crystal; space group; method; energy at which direct absorption first reaches 1 per micrometre [eV]
monoclinic BeMnGe₂O₆; C2/c; ML-r2SCAN+U shifted to the HSE06 gap; 4.14